# Machine-learning estimates for real and hypothetical materials (not calculations)

ZnTiO3 (zinc metatitanate) (P-1, #2) was studied in ML-r2SCAN meta-GGA, where its predicted electronic band gap equals 3.69 eV.

Within ML-r2SCAN meta-GGA, PdAgZnLa2 (P4/nmm, #129) is found to have a predicted electronic band gap of 0.00 eV.

YPt3Sc2 (R-3m, #166) was studied in ML-r2SCAN meta-GGA, where its predicted electronic band gap equals 0.00 eV.

Li8ZrMo3Br18Cl6 (P-1) was studied in ML-r2SCAN+rVV10, where its predicted electronic band gap equals 0.50 eV.

InRh3Ca2 (R-3m, #166) was studied in ML-r2SCAN meta-GGA, where its predicted electronic band gap equals 0.00 eV.

Within ML-r2SCAN+U, InCeO4Cl (P21/c, #14) is found to have a predicted electronic band gap of 1.40 eV.

Within ML-r2SCAN+rVV10, TcBe8Hg30PbSe40 (P1, #1) is found to have a predicted electronic band gap of 0.06 eV.

Within ML-r2SCAN meta-GGA, Pb7Bi4Se13 (C2/m) is found to have a predicted electronic band gap of 0.75 eV.

Within ML-r2SCAN meta-GGA, Tb5Nd5Co4B2 (P4/nmm) (remark: 4f levels left out) is found to have a predicted electronic band gap of 0.00 eV.

Within ML-r2SCAN+rVV10, Ba3Ge2Bi2 (Immm, #71) is found to have a predicted electronic band gap of 0.00 eV.

Ca4MgHgSb3As3Pd8 (P4/nmm, #129) was studied in ML-r2SCAN meta-GGA, where its predicted electronic band gap equals 0.00 eV.

Ta6FeGe (Pm-3) was studied in ML-r2SCAN meta-GGA, where its predicted electronic band gap equals 0.00 eV.